Calculated results with some random noise added

We ran approximate hybrid DFT (HSE06) on the Ta_Hf-Sr_Hf associate in baddeleyite-type HfO2 and found that its binding energy Eb (Sr_Hf[1-] + Ta_Hf[1+] ⇌ (Sr_Hf-Ta_Hf)[0], positive = bound) is 0.38 eV.